Estimates for ideal, clean interfaces

Formula, Method, Remark, Result
Li(110) bonded to Zr-terminated SrZrO3(010), ML-estimated r2SCAN+rVV10, this method failed a lab check: a work of adhesion's change between two substrates, ideal work of separation (W_sep) 1.07 J/m^2
Be(0001) bonded to Zr-terminated Zr2SnC(0001), ML-estimated r2SCAN+rVV10, "this method has passed no lab check, and failed one on pairs that react", ideal work of separation (W_sep) 3.84 J/m^2
P21/c MoO2(10-1) on Fm-3m Co2MnSi(110), ML-estimated r2SCAN+rVV10, -, separation work 1.82 J/m^2
I4/mmm CaO2(001)/C2/m Lu2Si2O7(010) junction, ML-estimated r2SCAN+rVV10, -, separation work 0.99 J/m^2
Im-3m Cr(110)/Pm-3m NbO(110) junction, ML-estimated r2SCAN+rVV10, -, separation work 2.23 J/m^2
Fm-3m PtIn2(111)/Cmcm SrSn(010) junction, ML-estimated r2SCAN+rVV10, -, separation work 1.02 J/m^2
P-62m Pd2Si(10-10)/F-43m ScPtSb(110) junction, ML-estimated r2SCAN+rVV10, this method failed a lab check: work of separation, separation work 2.58 J/m^2
P-1 In4Sn3O12(01-1)/P-3m1 ZrS2(0001) junction, ML-estimated r2SCAN+rVV10, -, separation work 0.61 J/m^2